Calculated results with some random noise added

3C-SiC (space group F-43m), nearest-neighbor pair of a B atom occupying a C site and a B atom occupying a C site | approximate HSE06 | distance of the +1/0 level below the conduction band: 2.05 eV
HfO2 (space group Pca21), F_O-N_O pair | approximate HSE06 (remark: the host may rearrange around F_O–N_O(+6); F_O–N_O(+6) may not be converged; F_O–N_O(+5) may not be converged) | +6/+5 level below the conduction band minimum: 5.3 eV
wurtzite GaN, Sc on Ga's site next to a vacancy of N | approximate HSE06 | +1/0 level below the conduction band minimum: 0.49 eV
hafnon, HfSiO4, Al occupying one Si site with the N_O substitutional defect as its nearest neighbour | approximate HSE06 (remark: the host may rearrange around Al_Si–N_O(+2)) | energy of the +2/-1 transition below the conduction band bottom: 5.33 eV